Approximate values from a learned model

With ML-r2SCAN meta-GGA, we obtain for the Ca–Au exchange defect in Ca₅AuZn₂ [I4/mcm, no. 140] (charge: 0) a formation energy of a close antisite pair of 1.9 eV.
With ML-GW (G0W0@r²SCAN), we obtain for BaMgVF₆ [P2₁, no. 4] a predicted electronic band gap of 5.1 eV.
With ML-r²SCAN+U, we obtain for Sr₂FeIrO₆ [C2/m, no. 12] a plasma frequency of 1.8 eV.
Calculations on a neutral sodium vacancy (V_{Na}) in Na₂Zn₃ [P3̄m1, no. 164] (Na-rich) with ML-r2SCAN meta-GGA yield a defect formation energy of 0.7 eV.
Calculations on Al₀.₇₈Ba₀.₂₂O₁.₃₉ glass with ML-r2SCAN meta-GGA (remark: a learned potential made the glass) yield a low-frequency dielectric constant of 10.
With ML-r2SCAN meta-GGA, we obtain for K₂Zr₄O₉(011) [P1̄, no. 2] an ionisation energy of 5.1 eV.
With ML-r2SCAN meta-GGA, we obtain for amorphous Ti40Zr33Sn27 oxide (remark: a learned potential made the glass) a low-frequency dielectric constant of 22.
With ML-r2SCAN meta-GGA, we obtain for the (111) surface of Cu2HgBeO5 [Cmcm] an E_vac − EF of 6.1 eV.
Calculations on the HfZn₂/BP(001) interface with ML-r2SCAN meta-GGA yield an interfacial energy of 0.9 J m-2.
Calculations on CuInSiS₄ [I4̄, no. 82] with ML-r2SCAN meta-GGA yield a clamped-ion dielectric permittivity ε(∞) of 6.2.
With ML-r²SCAN+rVV10 with HSE06 band edges, we obtain for LaYO₃(110) [Pnma] covered by CsICl₂(011̄2) [R3̄m] a ΔEv (CsICl₂ relative to LaYO₃) of -0.3 eV.
With ML-r²SCAN with HSE06 band edges, we obtain for the V₂Ga₅/SiGe(110) interface (remark: this method failed a lab check) an n-type Schottky barrier of 0.7 eV.